Surrogate-model predictions

{"formula": "Pm-3m HfIr3(110) on Cmcm BaPd(010)", "xc": "estimated r2SCAN+rVV10", "work of interfacial separation [J m⁻²]": 2.23}
{"formula": "P63/mmc Ti2AlN(0001) on Fm-3m Cu(110)", "xc": "estimated r2SCAN+rVV10", "work of interfacial separation [J m⁻²]": 4.3}
{"formula": "C11b TaNi2(112) on B1 LiF(100)", "xc": "estimated r2SCAN+rVV10", "remark": "this method failed a lab check: work of separation", "work of interfacial separation [J m⁻²]": 0.87}
{"formula": "F-43m LiAlSi(100) on Fm-3m MgO(100)", "xc": "estimated r2SCAN+rVV10", "work of interfacial separation [J m⁻²]": 1}
{"formula": "rhombohedral GaBO3(10-14) on orthorhombic Si2N2O(010)", "xc": "estimated r2SCAN+rVV10", "work of interfacial separation [J m⁻²]": 1.2}
{"formula": "cubic LaSe(100) on tetragonal Pt2Si(100)", "xc": "estimated r2SCAN+rVV10", "work of interfacial separation [J m⁻²]": 2.32}
{"formula": "tetragonal CuAu(001) on tetragonal Pt2Si(112)", "xc": "estimated r2SCAN+rVV10", "work of interfacial separation [J m⁻²]": 3.25}
{"formula": "Co2Si-type Ni2Ge(001) on cubic NbC(100)", "xc": "estimated r2SCAN+rVV10", "work of interfacial separation [J m⁻²]": 2.99}
{"formula": "matlockite-type CaHBr(001) on cubic TlBr(110)", "xc": "estimated r2SCAN+rVV10", "work of interfacial separation [J m⁻²]": 0.24}
{"formula": "trigonal Ag2F(01-11) on B1 HoS(100)", "xc": "estimated r2SCAN+rVV10", "work of interfacial separation [J m⁻²]": 2.18}
{"formula": "cubic LuMg(110) on A15 W(110)", "xc": "estimated r2SCAN+rVV10", "work of interfacial separation [J m⁻²]": 3.83}
{"formula": "body-centered cubic Mo(100) on cubic Cu3TaSe4(110)", "xc": "estimated r2SCAN+rVV10", "remark": "this method failed a lab check: work of separation", "work of interfacial separation [J m⁻²]": 2.55}
{"formula": "A15 W(110) on full-Heusler Co2FeAl(111)", "xc": "estimated r2SCAN+rVV10", "work of interfacial separation [J m⁻²]": 5.12}
{"formula": "tetragonal MoB(001) on body-centered cubic W(110)", "xc": "estimated r2SCAN+rVV10", "work of interfacial separation [J m⁻²]": 6.03}
{"formula": "Pm-3m MgAg(100) on P-3m1 ZrSe2(0001)", "xc": "estimated r2SCAN+rVV10", "remark": "this method failed a lab check: work of separation", "work of interfacial separation [J m⁻²]": 1.18}
{"formula": "orthorhombic Sr2Ge(010) on trigonal HfS2(0001)", "xc": "estimated r2SCAN+rVV10", "work of interfacial separation [J m⁻²]": 1.06}
{"formula": "monoclinic NbAs2(20-1) on face-centered cubic Pb(100)", "xc": "estimated r2SCAN+rVV10", "work of interfacial separation [J m⁻²]": 1.29}
{"formula": "rhombohedral RbTbS2(10-14) on rhombohedral KPrO2(0001)", "xc": "estimated r2SCAN+rVV10", "work of interfacial separation [J m⁻²]": 0.45}
{"formula": "Fm-3m LaSe(100) on P63/mmc Tm(0001)", "xc": "estimated r2SCAN+rVV10", "work of interfacial separation [J m⁻²]": 1.57}
{"formula": "pyrite-type PdSb2(110) on monoclinic ZrS3(001)", "xc": "estimated r2SCAN+rVV10", "remark": "this method failed a lab check: work of separation", "work of interfacial separation [J m⁻²]": 0.5}
{"formula": "tetragonal CoPt(001) on rhombohedral Sr2NI(10-14)", "xc": "estimated r2SCAN+rVV10", "remark": "this method failed a lab check: work of separation", "work of interfacial separation [J m⁻²]": 1.19}
{"formula": "TiAl3-type NbGa3(101) on orthorhombic CaTiO3(010)", "xc": "estimated r2SCAN+rVV10", "remark": "this method failed a lab check: work of separation", "work of interfacial separation [J m⁻²]": 1.1}
{"formula": "face-centered cubic Al(110) on orthorhombic Ti3B4(001)", "xc": "estimated r2SCAN+rVV10", "work of interfacial separation [J m⁻²]": 2.97}
{"formula": "F-43m LiAlGe(110) on P41212 SiO2(100)", "xc": "estimated r2SCAN+rVV10", "work of interfacial separation [J m⁻²]": 2.19}
{"formula": "fcc Cu(111) on cubic MgSe2(100)", "xc": "estimated r2SCAN+rVV10", "remark": "this method failed a lab check: work of separation", "work of interfacial separation [J m⁻²]": 1.07}
{"formula": "P63/mmc WB2(10-12) on Immm V3B4(001)", "xc": "estimated r2SCAN+rVV10", "work of interfacial separation [J m⁻²]": 5.22}
{"formula": "tetragonal Sn(100) on monoclinic Pt5Se4(001)", "xc": "estimated r2SCAN+rVV10", "work of interfacial separation [J m⁻²]": 1.22}
{"formula": "hexagonal PtSn(10-10) on rhombohedral KYS2(0001)", "xc": "estimated r2SCAN+rVV10", "remark": "this method failed a lab check: work of separation", "work of interfacial separation [J m⁻²]": 0.35}
{"formula": "R-3c LaCuO3(11-20) on R-3c NdAlO3(10-14)", "xc": "estimated r2SCAN+rVV10", "remark": "this method failed a lab check: work of separation", "work of interfacial separation [J m⁻²]": 3}
{"formula": "spinel MgSc2S4(100) on stannite-type Ag2ZnSnS4(001)", "xc": "estimated r2SCAN+rVV10", "work of interfacial separation [J m⁻²]": 0.54}
{"formula": "Pm-3m NdHg(100) on Fm-3m MgO(100)", "xc": "estimated r2SCAN+rVV10", "remark": "this method failed a lab check: work of separation", "work of interfacial separation [J m⁻²]": 0.77}
{"formula": "CsCl-type VTc(110) on orthorhombic SrN6(011)", "xc": "estimated r2SCAN+rVV10", "remark": "this method failed a lab check: work of separation", "work of interfacial separation [J m⁻²]": 2.18}